Estimates, from a fitted model

# ML-estimated fundamental band gap [eV]; ML-estimated bulk modulus [GPa]
EuGeO0.18S2.82: 2.22 41
PbLu2O4: 3.41 110
indium(III) arsenate (InAsO4): 4.04 90
F10KSb3: 5.15 21
Ag3GeIn3S8: 2.09 42
CdSe4SiSr: 2.91 39
Sb0.12Bi0.88SeI: 1.33 22
CaEu3Rh3SeO13: 1.78 170